* FeB₄ on a ZnO(0001̄) substrate: ML-r²SCAN with HSE06 band edges (remark: this method failed a lab check) electron barrier height -0.27 eV
* crystalline Mo₃VC₄/a-HfSiO₄: ML-DFT (r2SCAN) (remark: a learned potential made the glass; this method failed a lab check) eWF 4.64 eV
* trivanadium tetrasulfide (P1̄): ML-r²SCAN+rVV10 (remark: without LO-TO splitting) maximum zone-center phonon frequency (no LO-TO splitting) 381 cm⁻¹
* AsTiPd (P4/nmm), (102) face: ML-r²SCAN+rVV10 work function φ 4.40 eV
* Hf5P4 (R-3m): ML-DFT (r2SCAN) formation energy per atom -1.22 eV per atom
* Pb(001) on a KCl(001) substrate: ML-r²SCAN+rVV10 with HSE06 band edges electron barrier height 2.97 eV
* calcium thiogallate (Fddd), substitutional nitrogen impurity at the sulfur site (N(S)): ML-r²SCAN with HSE06 band edges (remark: further charges may be stable) charge-state transition level (-1/0) referenced to the VBM 0.97 eV
* BaZn(BSe₃)H (P6̄): ML-r²SCAN+rVV10 modulus of elasticity in shear 17.1 GPa
* orthorhombic dicalcium germanide, substitutional zinc impurity at the germanium site (Zn(Ge)): ML-hybrid DFT (HSE06) (remark: further charges may be stable) charge-state transition level (0/+1) referenced to the VBM 0.16 eV
* CaZr2O3(O2) (Pmmn): ML-r²SCAN+U (remark: without LO-TO splitting) maximum zone-center phonon frequency (no LO-TO splitting) 780 cm⁻¹
* ordered AlAs₀.₅P₀.₅ (I4̄2d): ML-r²SCAN+rVV10 directionally averaged lattice thermal conductivity κ_l at 300 K for a monoisotopic composition (Peierls–Boltzmann equation, r2SCAN) 52 W/(m·K)
* barium tellurate (Pmm2), neutral vacancy on the oxygen sublattice (V(O)), oxygen-rich environment: ML-r²SCAN+rVV10 formation enthalpy 1.73 eV
* cubic ZrO₂(110)/WC-type MoP(0001) interface: ML-r²SCAN+rVV10 (remark: this method failed a lab check) work per unit area to separate the interface into two free surfaces 2.48 J/m2
* TmBi₂O₄Cl (P4/mmm), (001) face, from the bulk band edges: ML-DFT (r2SCAN) (remark: 4f levels left out) ionization energy 7.00 eV
* VPtGeSe6 (P-31c): ML-r²SCAN+U plasma frequency 1.32 eV
* Nb₆InNi₂Au (P1): ML-DFT (r2SCAN) modulus of elasticity in shear 61 GPa
* Mg(101̄0)/1L h-BN contact: ML-r²SCAN+rVV10 with HSE06 band edges (remark: this method failed a lab check) electron barrier height 2.19 eV
* La2Cu2O2TeS (P4mm), substitutional terbium impurity at the copper site: ML-hybrid DFT (HSE06) (remark: further charges may be stable; 4f levels left out) charge-state transition level (-1/0) referenced to the VBM 1.91 eV
* Y₄Cr₇CN₂ (Pm): ML-DFT (r2SCAN) modulus of elasticity in shear 63 GPa
* Cs₂NaPbBr₅ (Cmc2₁): ML-r²SCAN+rVV10 hole effective mass 1.73 m₀
* Ir₃V/a-Al₂O₃: ML-DFT (r2SCAN) (remark: a learned potential made the glass) W_sep (unrelaxed) 1.84 J/m2
* DyPS₄ (I4₁/acd), substitutional nitrogen impurity at the sulfur site (N(S)), in the growth regime where the defect forms most readily: ML-r²SCAN with HSE06 band edges (remark: further charges may be stable) formation energy with the Fermi level at midgap 1.43 eV
* Ba2CrO5 (C2/m): ML-GW (G0W0@r²SCAN) estimated bandgap 2.97 eV
* Mg3In2S6 (P3m1): ML-hybrid DFT (HSE06) high-frequency relative permittivity 4.72
* Hg solute in Al at 550 K: ML-DFT (r2SCAN) Gibbs energy of GB segregation -0.44 eV
* crystalline Zr3TaN4 on amorphous ZrO2: ML-DFT (r2SCAN) (remark: a learned potential made the glass) W_sep (unrelaxed) 1.98 J/m2
* MnTm2O4 (Pnma): ML-DFT (r2SCAN) effective mass of electrons 0.64 m₀
* MnCoS₄ bilayer: ML-r²SCAN+rVV10 (remark: this method failed a lab check) energy per unit area required to separate the layers 0.461 J/m2
* BaRhPdBi₂ (P2₁/m), (012) face: ML-r²SCAN+rVV10 surface energy γ 0.90 J/m2
* amorphous P42S9Se49: ML-r²SCAN+rVV10 (remark: a learned potential made the glass) ΔE_f -0.01 eV per atom
* RbSnGeAs₂ (R3m): ML-hybrid DFT (HSE06) estimated bandgap 0.00 eV
* Na2GaBS4 (I-4): ML-DFT (r2SCAN) (remark: without LO-TO splitting) maximum zone-center phonon frequency (no LO-TO splitting) 623 cm⁻¹